Estimated by a model fitted to DFT

tetragonal CuAl2(211)/orthorhombic SiSe2(100) interface / estimated r²SCAN+rVV10 (remark: this method failed a lab check: work of separation) / work of separation W_sep 0.3 J m⁻²
Sc(0001) coating on Nb2O5(100) / estimated r²SCAN+rVV10 (remark: this method failed a lab check: a work of adhesion's change between two substrates) / work of separation W_sep 5.7 J m⁻²
cubic Sc3InN(110)/rhombohedral RbHoSe2(10-14) interface / estimated r²SCAN+rVV10 (remark: this method failed a lab check: work of separation) / work of separation W_sep 1.1 J m⁻²
rhombohedral MoB2(10-14)/rhombohedral Bi(0001) interface / estimated r²SCAN+rVV10 / work of separation W_sep 1.1 J m⁻²
cubic LuPd(111)/monoclinic TiS3(001) interface / estimated r²SCAN+rVV10 (remark: this method failed a lab check: work of separation) / work of separation W_sep 2.1 J m⁻²
NiAl(110) coating on HfSiO4(100) / estimated r²SCAN+rVV10 (remark: this method failed a lab check: a work of adhesion's change between two substrates) / work of separation W_sep 0.8 J m⁻²
monoclinic Hf2Te(100)/cubic FeRh(110) interface / estimated r²SCAN+rVV10 / work of separation W_sep 2.5 J m⁻²
tetragonal ZnGeP2(110)/orthorhombic CaTiO3(001) interface / estimated r²SCAN+rVV10 / work of separation W_sep 1 J m⁻²
Pbcn Mo2C(010) on Im-3m Fe(110) / estimated r²SCAN+rVV10 / work of separation W_sep 4.6 J m⁻²
monoclinic Ta2O5(110)/trigonal MgBr2(0001) interface / estimated r²SCAN+rVV10 / work of separation W_sep 0.3 J m⁻²
hexagonal close-packed Os(10-11)/cubic Laves phase YPt2(110) interface / estimated r²SCAN+rVV10 / work of separation W_sep 3.9 J m⁻²
NaCl-type ThSe(100)/Co2Si-type Ni2Ge(100) interface / estimated r²SCAN+rVV10 / work of separation W_sep 2.2 J m⁻²
P63/mmc CuScO2(11-20) on Pm-3m CsCl(100) / estimated r²SCAN+rVV10 / work of separation W_sep 0.6 J m⁻²
half-Heusler LiAlSi(110)/cubic Rb2Te(110) interface / estimated r²SCAN+rVV10 / work of separation W_sep 0.5 J m⁻²
orthorhombic Ti6Ge5(110)/oP10-CrB4(001) interface / estimated r²SCAN+rVV10 / work of separation W_sep 4 J m⁻²
rhombohedral Sb(0001)/tetragonal TiAl3(112) interface / estimated r²SCAN+rVV10 / work of separation W_sep 1.1 J m⁻²